The numbers that follow are not calculations or measurements: all are machine-learned estimates of what the specified method would give. Some random noise has been added.

For the Y_Te substitutional defect immediately neighbouring Ta at a site normally held by Te in monolayer MoTe2, ML-estimated HSE06 gives the binding energy (energy released when two neutral defects form a neutral pair) as 0.7 eV.
With exchange and correlation described by ML-estimated HSE06, the neutral-state binding energy for Cu at a site normally held by Te next to one Zn atom adsorbed on the sheet in monolayer MoTe2 is 1.6 eV.
With ML-estimated HSE06, the defect-defect binding energy for Te on the O sublattice immediately neighbouring interstitial Ag in fluorite CeO2 (remark: all defects neutral) is -0.2 eV.
Based on ML-estimated HSE06, the pair binding energy (neutral charge states, negative if unbound) for a complex of substitutional N on the As site and N at an interstitial site at nearest-neighbour separation in zinc-blende GaAs is estimated at 1.10 eV.
Estimated binding energy (separated minus paired, all defects neutral) for the Nb interstitial in the first coordination shell of Fe at an interstitial site in zircon, ZrSiO4 (ML-estimated HSE06): 0.2 eV.
Property: association energy (energy released on pairing, with all species neutral); system: the Bi_W substitutional defect paired with As occupying one Se site at nearest-neighbour distance in monolayer WSe2; ML-estimated HSE06 value: about 0.6 eV.
ML-estimated HSE06 predicts the pair binding energy (neutral charge states, negative if unbound) for an extra W atom on the monolayer adjacent to a single Cr atom replacing Te in monolayer MoTe2 to be 1.1 eV.
The ML-estimated HSE06 result for the binding energy (energy released when two neutral defects form a neutral pair) of Fe substituting for Si immediately neighbouring a single Br atom replacing C in SiC (F-43m) is about 3.3 eV.
